Values estimated by a neural network for possibly hypothetical materials (not simulated directly)

Calculations on the Nb(110)–Ga2O3(010) (β-gallia type) interface with ML-r2SCAN+rVV10 (remark: this method failed a lab check) yield an interfacial work of separation of 3.28 J/m2.
With ML-r2SCAN+rVV10, we obtain for Sb(0001) on BaO-ended BaTiO3(001) (cubic perovskite structure) (remark: this method failed a lab check) an interfacial work of separation of 0.35 J/m2.